README: all listed values are machine-learned estimates of what the stated method would give and should not be cited as calculations or measurements. Some random noise has been added.

Turning to the Ta interstitial at the junction of ZrNi3 and Ge(001) (remark: an idealized interface), the surrogate r2SCAN interfacial segregation energy amounts to about -2.2 eV.
[surrogate r2SCAN+rVV10] The relaxed work of separation (impurity left on the energetically preferred surface) for the Pt(001)/O-ended delafossite-type PdCoO2(0001) interface after the addition of Cl at a coverage of 0.64 ML (remark: this method has passed no lab check, and failed one on pairs that react) is about 0.45 J/m2.
In this work, the relaxed adhesion energy (work per area to split the interface, minimized over which surface keeps the impurity) for the Pd(001)-on-HfO2(111) (baddeleyite structure) interface carrying O impurities at 4.1e14 cm⁻² (remark: this method failed a lab check: a work of adhesion's change between two substrates) at the surrogate r2SCAN+rVV10 level is about 1.4 J/m2.
The work of separation after relaxation that surrogate r2SCAN+rVV10 assigns to the Rh(111)/orthorhombic perovskite-type LaScO3(001) boundary decorated with 8.6e14 Al atoms per square centimetre (remark: this method failed a lab check: a work of adhesion's change between two substrates) is about 2.1 J/m2.
Q: What is the surrogate HSE06 incremental binding energy (separate cluster and interstitial minus the combined complex, all neutral) for interstitial Cl held at a vacant site bordered by four Mg in substitutional positions in germanium? A: 5.51 eV.
Surrogate r2SCAN puts the interfacial segregation energy (energy at the preferred interface site, taking the semiconductor interior as zero) for substitutional Sb located at the Si(001)/amorphous Sc0.9Al0.1O1.5 boundary (remark: an idealized interface; a learned potential made the glass) at 0.06 eV.
Applied to O at a site normally held by Se paired with an added Pt atom on top of the layer at nearest-neighbour distance in monolayer WSe2, surrogate HSE06 gives the binding energy (cost of moving the two defects far apart, all species neutral) as 0.0 eV.
